{"compound": "rhombohedral Nd6UO12", "space_group": "R-3, #148", "method": "ML-r2SCAN meta-GGA", "orientation-averaged linear expansion coefficient α(300 K) [10⁻⁶/K]": 8.3}
{"compound": "monoclinic NiMo2O7", "space_group": "P2_1, #4", "method": "ML-r2SCAN, quasi-harmonic to first order", "r²SCAN orientation-averaged coefficient of linear thermal expansion at 300 K [10⁻⁶/K]": 12.2}
{"compound": "rhombohedral Cs8Sr6Lu6SnTe7O42", "space_group": "R-3, #148", "method": "ML-r2SCAN, quasi-harmonic to first order", "r²SCAN orientation-averaged coefficient of linear thermal expansion at 300 K [10⁻⁶/K]": 8.1}
{"compound": "rhombohedral monocalcium aluminate", "space_group": "R-3, #148", "method": "ML-r2SCAN, quasi-harmonic to first order", "r²SCAN orientation-averaged coefficient of linear thermal expansion at 300 K [10⁻⁶/K]": 1.4}
{"compound": "monoclinic YIn3O3", "space_group": "P2_1/m, #11", "method": "ML-r2SCAN meta-GGA", "orientation-averaged linear expansion coefficient α(300 K) [10⁻⁶/K]": 14.8}
{"compound": "tetragonal Cu2InBSe4", "space_group": "I-4, #82", "method": "ML-r2SCAN+rVV10, quasi-harmonic to first order", "r²SCAN orientation-averaged coefficient of linear thermal expansion at 300 K [10⁻⁶/K]": 9.4}
{"compound": "orthorhombic Ba2RhAu", "space_group": "Amm2, #38", "method": "ML-r2SCAN, quasi-harmonic to first order", "r²SCAN orientation-averaged coefficient of linear thermal expansion at 300 K [10⁻⁶/K]": 15.6}
{"compound": "Ca3Ga2O6", "space_group": "Pmc21", "method": "ML-r2SCAN, quasi-harmonic to first order", "r²SCAN orientation-averaged coefficient of linear thermal expansion at 300 K [10⁻⁶/K]": 10.9}